{"compound": "(0 0 1)-oriented Ti₄NiPt₄ surface", "space_group": "C2/m, #12", "method": "ML-DFT (r2SCAN)", "work function [eV]": 4.39}